| compound | space group | case | method | remark | result |
|---|---|---|---|---|---|
| C2 F5 N4 Sr3 Y1 | Cm | fluorine vacancy diffusion, ion charge: -1, path: the easiest | ML-r2SCAN on a learned potential's paths | - | activation energy for migration 0.60 eV |
| amorphous In15Sb40Se17W28 | - | - | ML-r2SCAN with HSE06's shift | a learned potential made the glass; this method failed a lab check | estimated Eg (Tauc) 1.07 eV |
| Au3 C6 N1 Y11 | Cmmm | neutral nitrogen monovacancy, N-rich | ML-r2SCAN+rVV10 | - | defect formation energy 3.77 eV |
| Hf2 Y1 Zn1 | P4/nmm | Hf_Zn–Zn_Hf double antisite, charge: 0 | ML-DFT (r2SCAN) | - | formation energy of a close antisite pair 1.19 eV |
| Fe1 Pt9 Sn2 | P4/mmm | - | ML-DFT (r2SCAN) | - | electrical resistivity at 300 K 42.7 μΩ cm |
| Sr3P4 (100) [Fdd2]/BeTe (110) [F-43m] | - | - | ML-r2SCAN+rVV10 | this method failed a lab check | separation work 0.70 J m-2 |
| Ca3 O7 Zr2 | I4/mmm | oxygen-site germanium | ML-r2SCAN with HSE06 band edges | further charges may be stable | (0/−) acceptor level above the valence band 3.17 eV |
| Pr1 Zn2 | Fd-3m | - | ML-DFT (r2SCAN) | - | ΔEf -0.33 eV atom⁻¹ |